Estimates, from a fitted model

Columns: ML-estimated band gap [eV]; ML-estimated enthalpy of formation [eV/atom]; ML-estimated volume per atom [Å³ per atom]
GeK₂S₄Sr = 3.76 -1.46 26.2
H2PtS2N4 = 2.25 0.23 13.79
NaTeOF3 = 5.13 -2.19 15.26
ScTl₀.₉₅Cu₀.₀₅S₂ = 1.47 -1.54 22.6
BaCaCu₃NaS₅ = 0.85 -1.19 20.2
InS₀.₃₅Te₀.₆₅ = 0.68 -0.47 28.1
As₂Se₃Sn₂Te₂ = 0.79 -0.26 26.8
NaLaHgO3 = 3.18 -2.14 16.04